Estimated by a model fitted to DFT

ML-estimated r2SCAN predicts that diffusing Fe interstitials in charge state +3 in SnO2 (rutile) has a migration barrier of 0.58 eV.
ML-predicted HSE06 predicts that Sb atom at an interstitial site with charge +5 in orthorhombic YF3 has a kinetic barrier to long-range diffusion of 2.27 eV.
surrogate r2SCAN predicts that P migration by the interstitial mechanism in WSe2 (P63/mmc) (bulk 2H, charge -1) has a diffusion barrier of 1.21 eV.
estimated r2SCAN predicts that interstitially diffusing Nb in the +5 charge state in ZrO2 (P42/nmc) (tetragonal) has a migration barrier of 2.81 eV.
surrogate r2SCAN predicts that I_i carrying total charge +1 in SiO2 (P3221) (α-quartz) has a migration barrier of 0.54 eV.
ML-predicted r2SCAN predicts that the interstitial Pt atom in the +2 charge state in ZnSe (F-43m) (zinc-blende) has a diffusion barrier of 0.83 eV.
estimated r2SCAN gives migration of interstitial Mg in ZnTe (F-43m) (zinc-blende, charge +2) an activation energy for migration of 0.75 eV.
ML-r2SCAN predicts that the interstitial Ru atom with charge 0 in BN (P63/mmc) (hexagonal) has a migration barrier of 0.35 eV.
ML-r2SCAN predicts that Cu(i) in charge state -1 in hexagonal La2O3 has a kinetic barrier to long-range diffusion of 0.74 eV.
ML-estimated r2SCAN predicts that the Ge interstitial carrying total charge +4 in BeO (wurtzite) has a kinetic barrier to long-range diffusion of 2.76 eV.
ML-predicted r2SCAN gives the interstitial Cu atom carrying total charge +1 in Sc2O3 (Ia-3) (bixbyite) a migration barrier of 0.78 eV.
surrogate r2SCAN gives vacancy-mediated Sr diffusion in Y2O3 (Ia-3) (bixbyite, on Y's site, paired with a vacancy of Y, charge -4) a hopping barrier for long-range diffusion of 2.64 eV.
estimated r2SCAN predicts that vacancy-mediated Na_Si (V_Si partner) in orthorhombic NiSi has a rate-limiting migration barrier of 2.15 eV.
surrogate r2SCAN gives As in interstitial configuration [+3] in rhombohedral LiTaO3 a migration barrier of 1.8 eV.
ML-estimated HSE06 gives the interstitial Ru atom [0] in wurtzite GaN a migration barrier of 1.55 eV.
estimated HSE06 predicts that migration of interstitial Zr in ZnO (P63mc) (wurtzite, charge +2) has a migration barrier of 1.26 eV.
surrogate HSE06 predicts that the Au interstitial, q = -1 in Si (diamond-cubic) has a migration energy of 0.73 eV.
ML-estimated HSE06 gives Co_i carrying total charge -1 in CdTe (F-43m) (zinc-blende) a rate-limiting migration barrier of 0.61 eV.
ML-r2SCAN gives the Ta interstitial [+2] in β-Ga2O3 a migration energy of 1.36 eV.
ML-estimated r2SCAN predicts that interstitial palladium diffusion in GeO2 (P42/mnm) (rutile, charge 0) has a rate-limiting migration barrier of 0.37 eV.
ML-predicted HSE06 predicts that diffusing Ga interstitials [+1] in CaF2 (Fm-3m) (fluorite-type) has a diffusion barrier of 1.13 eV.
surrogate r2SCAN predicts that the interstitial Te atom in the 0 charge state in ZnS (zinc-blende) has a rate-limiting migration barrier of 0.73 eV.
ML-estimated r2SCAN gives Cu interstitial with charge 0 in SiC (F-43m) (3C) a rate-limiting migration barrier of 1.39 eV.
estimated HSE06 predicts that Pd_int(+2) in zinc-blende GaAs has a rate-limiting migration barrier of 0.66 eV.